Output of a DFT surrogate for known or invented materials (not calculations)

Within ML-r²SCAN+rVV10, Fm-3m LaSb(100) on F-43m BAs(111)A, fit 2 (remark: this method failed a lab check) is found to have a work of separation of 1.38 J/m². Within ML-r²SCAN+rVV10, bcc V(100) on a cubic ZnSe(100) substrate (remark: this method failed a lab check) is found to have a work of separation of 2.52 J/m². Within ML-r²SCAN+rVV10, α-ZnAl$_2$S$_4$(100) on an orthorhombic Ca$_2$Ge(001) substrate (remark: this method failed a lab check) is found to have a work of separation of 1.52 J/m². rhombohedral PdCoO$_2$(01$\bar{1}$2) on a rhombohedral TlSbTe$_2$(0001) substrate was studied in ML-r²SCAN+rVV10 (remark: this method failed a lab check), where its work of separation equals 0.65 J/m². I4/mcm Zr2Ni(101) on Fm-3m K2Se(110) was studied in ML-r²SCAN+rVV10 (remark: this method failed a lab check), where its work of separation equals 1.05 J/m². Within ML-r²SCAN+rVV10, cubic FeCo(110) on a cubic Ba$_3$SnO(110) substrate (remark: this method failed a lab check) is found to have a work of separation of 1.27 J/m². Fm-3m NiSi2(111) on Pmmn CrSBr(001) was studied in ML-r²SCAN+rVV10 (remark: this method failed a lab check), where its work of separation equals 0.29 J/m². Within ML-r²SCAN+rVV10, R3m GeTe(11-20) on P-3m1 Nd2O3(0001) (remark: this method failed a lab check) is found to have a work of separation of 0.56 J/m². chalcopyrite AgAlTe$_2$(103) on a β-TeO$_3$(0001) substrate was studied in ML-r²SCAN+rVV10 (remark: this method failed a lab check), where its work of separation equals 2.95 J/m². α-Ta(110) on an Y$_2$O$_2$Te(103) (I4/mmm) substrate was studied in ML-r²SCAN+rVV10 (remark: this method failed a lab check), where its work of separation equals 1.86 J/m². Within ML-r²SCAN+rVV10, fcc Rh(100) on a cubic BaTe(100) substrate (remark: this method failed a lab check) is found to have a work of separation of 1.75 J/m². orthorhombic TiSi(110) on a SiO$_2$(101) (P4$_1$2$_1$2) substrate was studied in ML-r²SCAN+rVV10 (remark: this method failed a lab check), where its work of separation equals 2.20 J/m².